{"compound": "P63/mmc Os(0001) on P63/mmc K3As(0001), fit 2", "method": "ML-r2SCAN+rVV10", "remark": "this method failed a lab check", "work of separation [J/m²]": 1.10}
{"compound": "zirconium iridium telluride (ZrIrTe)", "space_group": "F-43m", "method": "ML-r2SCAN", "shear modulus [GPa]": 36.7}
{"compound": "MoSr on amorphous ZrO2", "method": "ML-r2SCAN", "remark": "a learned potential made the glass", "unrelaxed work of separation [J/m²]": 2.81}
{"compound": "M'-type DyTaO4", "system": "(10-1) surface plane, from the bulk band edges", "method": "ML-HSE06", "remark": "4f levels left out", "ionization energy [eV]": 8.22}